Approximate values from a learned model for possibly hypothetical materials (not simulated directly)

formula  space group  system  functional  remark  formation energy with the Fermi level at midgap [eV]
InGa2As3  Cc  In vacancy, in the growth that favours it most  ML-r2SCAN+rVV10 with HSE06 band edges  further charges may be stable  2.7
BiSe2  C2/m  Cl replacing Se, Δμ at the growth limit of lowest defect ΔHf  ML-r2SCAN+rVV10 with HSE06 band edges  further charges may be stable  0.4
Zn3TeSe2  Cc  Te on Se's site, in the growth that favours it most  ML-r2SCAN with HSE06 band edges  further charges may be stable  0.1
BaErCuS3  Cmcm  Br on S's site, in the growth that favours it most  ML-r2SCAN with HSE06 band edges  further charges may be stable  0.6